These calculated values have been blurred a little, so none is exact

## GaN, carbon substitutional on gallium paired with a sulfur substitutional on nitrogen
approximate HSE results
trap depth E_c − E_t (+2/+1): 0.55 eV